Estimated by a model fitted to DFT

## monoclinic hafnia (P21/c, #14), vanadium interstitial complexed with Y at the Hf position
ML-predicted HSE06 results
binding energy ((Y_{Hf}-vanadium_{i})^0 from Y_{Hf}^-1 + vanadium_{i}^+1, energy cost of separating the pair): 0.47 eV

## 3C-silicon carbide, vacancy-assisted diffusion of substitutional Lu on Si sites, +3 charge state
ML-r2SCAN results
migration barrier: 5.72 eV